These notes report only estimates from a machine-learned model of what the named methods would give, not calculations or measurements. Some random noise has been added.

Here the binding energy for neutral defects (> 0 is attractive) for interstitial Ag next to interstitial Na in alpha-quartz GeO2 (P3121) is given by surrogate HSE06 as 1.0 eV.
Based on surrogate r²SCAN+rVV10, the work of separation (relaxed, with the impurity staying on whichever surface gives the lower energy) for Fe(110) in contact with Pd-terminated PdCoO2(0001) (delafossite structure) across an interface containing hydrogen at a coverage of 0.58 ML (remark: this method has passed no lab check, and failed one on pairs that react) is estimated at 4.05 J m⁻².
Density functional theory with surrogate HSE06 puts the E_bind (positive if bound) for neutral pair from neutral constituents for the Y–O complex (Y(Ge)–O(i)) in Ge at 1.7 eV.
Going by surrogate HSE06, the association energy (neutral defects, positive if bound) for Hf(Ge)-Y(Ge) in Ge (germanium) should be 2.22 eV.
[surrogate r2SCAN] The segregation energy (best interface site versus semiconductor bulk, negative values favour pile-up) for a substitutional bismuth atom at the interface that Si(001) forms with PdSn3 (remark: an idealized interface) is -2.0 eV.
[surrogate HSE06] The interstitial trapping energy (energy before capture minus energy after, neutral charge states throughout) for an interstitial copper atom bound to the vacancy-dopant cluster N3V in diamond cubic silicon (#227) is 2.3 eV.
At the surrogate HSE06 level, the binding energy for neutral defects (energy cost of separating the pair) for a Cr interstitial defect complexed with an O interstitial defect in Ge is about 0.6 eV.
The entry for an interface between Nb and SiGe(001) containing boron at a site normally held by Si (remark: an idealized interface) records the surrogate r2SCAN interfacial segregation energy as about -0.95 eV.
The surrogate r2SCAN value of the relaxed work of adhesion for Ta(110) bonded to Sc2O3(110) (bixbyite structure) with 7.3e14 atoms/cm² of oxygen in between (remark: not checked against measurements) is about 1.3 J m⁻².
For Al incorporated on the Ge sublattice paired with Al in an interstitial position (Al_Ge–Al_i) in zinc-blende Si0.5Ge0.5 (an ordered alloy), the association energy (neutral defects, isolated defects minus complex) expected from surrogate HSE06 is 2.1 eV.
